# Neural-network predictions (not simulated directly)

Task: estimate the ML-r²SCAN+rVV10 on a learned potential's paths result for Se migration by the vacancy mechanism in Bi2Se3 (R-3m) (charge: -2, path: the easiest).
Answer: migration barrier 1.13 eV

Q: What does ML-r2SCAN give for the Lu3Ta/a-ZrO2 interface (remark: a learned potential made the glass; this method failed a lab check)?
A: The effective work function is 3.58 eV.

Task: estimate the ML-r2SCAN result for a neutral vacant Ti site (Va_Ti) in Ti3Ge2 (#127) (under titanium-rich conditions).
Answer: formation energy 2.82 eV

Q: What does ML-r2SCAN give for NaLaNb2O7 (P4122)?
A: The bulk modulus is 136 GPa.